According to ML-HSE06, V_N in chalcopyrite-type CuPN2 (remark: further charges may be stable) has a (0/-) thermodynamic transition level above the valence band edge of 1.64 eV.
According to ML-r2SCAN with HSE06 band edges, Li_Mg in magnesium silicon diphosphide (I-42d) (remark: further charges may be stable) has a (0/-) thermodynamic transition level above the valence band edge of 0.29 eV.
At the ML-HSE06 level, Ti on Nb's site in GaNbO4 (C2/m) (remark: further charges may be stable) shows a (0/-) thermodynamic transition level above the valence band edge of 1.23 eV.
At the ML-HSE06 level, Mg_Y in yttrium trifluoride (P63/m) (remark: further charges may be stable) shows a (0/-) thermodynamic transition level above the valence band edge of 1.78 eV.
According to ML-r2SCAN+rVV10 with HSE06 band edges, Mg on In's site in Bi3InSn2Se8 (C2/m) (remark: further charges may be stable) has a (0/-) thermodynamic transition level above the valence band edge of 0.00 eV.
According to ML-r2SCAN with HSE06 band edges, Ga on Ge's site in CdGeAsP (Cc) (remark: further charges may be stable) has a (0/-) thermodynamic transition level above the valence band edge of 0.00 eV.
At the ML-DD-RSH-CAM level, Cu_Mg in Mg2Cu2SnHgSe6 (I-42m) (remark: further charges may be stable) shows a (0/-) thermodynamic transition level above the valence band edge of 0.83 eV.
At the ML-HSE06 level, Te_i in dirubidium telluride (Fm-3m) (remark: further charges may be stable) shows a (0/-) thermodynamic transition level above the valence band edge of 2.11 eV.